| formula | symmetry | functional | Im ε_inter at ħω = 0.75 eV |
|---|---|---|---|
| VCrFeCo6Bi2O14 | P4/mmm | ML-r2SCAN+U | 1.8 |